Estimates for ideal, clean interfaces

1. R-3c LaCuO₃(01-12)/Fd-3m La₂Sn₂O₇(100): estimated r²SCAN+rVV10 (remark: this method failed a lab check: work of separation) work of separation 1.52 J/m²
2. P-3m1 Ta₂C(0001)/P6₃/mmc Er(0001): estimated r²SCAN+rVV10 work of separation 3.62 J/m²